According to ML-r2SCAN with HSE06 band edges, ScIn3 on Ge(110) (remark: this method failed a lab check) has an n-type barrier height of 0.45 eV. According to an ML model of a dielectric-dependent hybrid + spin-orbit coupling, a Sr$_{0.5}$Pb$_{0.5}$Sn$_{0.75}$Ti$_{0.25}$O$_3$/KTa$_x$Sb$_{1-x}$O$_3$ (x = 0.5) heterostructure on SrHfO$_3$(001) (remark: this method failed a lab check) has a valence band offset ΔE$_v$ (positive if lower in the second layer) of 0.79 eV. At the ML-r2SCAN level, a-SiO$_2$/(Nd,Ta)O$_x$/a-HfO$_2$ (Nd:Ta = 75:25 in the interlayer) (remark: a learned potential made the glass; this method failed a lab check; the HfO2 is largely crystalline) shows a ΔVt of -0.426 V. At the ML-r2SCAN level, Sc$_5$Mg$_2$Eu$_2$Pd [No. 127] shows a formation energy from the elements of -0.17 eV per atom.